Rough figures, taken from calculations and perturbed at random

* 3C-SiC in F-43m, B on C's site next to a vacancy of Si: approximate HSE (remark: B_C–v_Si(0) can rearrange into a lower defect; B_C–v_Si(-1) can rearrange into a lower defect) (-/0) defect level above the top of the valence band 0.9 eV
* diamond cubic Si in Fd-3m, (Au_Si–F_i) defect complex: approximate HSE pair binding energy for neutral pair from neutral constituents (positive if bound) 1.24 eV